# Neural-network predictions for known or invented materials (not first-principles results)

Q: What does ML-r2SCAN+rVV10 give for Ca2AgSbSe4 (space group P2/m, #10)?
A: The electron effective mass is 0.24 electron masses.

Task: estimate the ML-r2SCAN result for Ba8TiTe7F48 (space group Cm, #8).
Answer: electron effective mass 20 electron masses

Q: What does ML-r2SCAN+rVV10 give for C11H18Cl3N3O3 (space group Pc)?
A: The electron effective mass is 10 electron masses.

Task: estimate the ML-r2SCAN result for Na2La2Ti3O10 (space group I4/mmm).
Answer: electron effective mass 0.6 electron masses

Q: What does ML-r2SCAN give for Gd2O2(ZrN2) (space group P21, #4)?
A: The electron effective mass is 0.8 electron masses.

Task: estimate the ML-r2SCAN result for TcCd3Nb3F20 (space group P63/m).
Answer: electron effective mass 26 electron masses

Q: What does ML-r2SCAN give for La4Pr4Te3SeS24 (space group P-1)?
A: The electron effective mass is 1.6 electron masses.

Q: What does ML-r2SCAN give for α-Gd2NCl3?
A: The electron effective mass is 11 electron masses.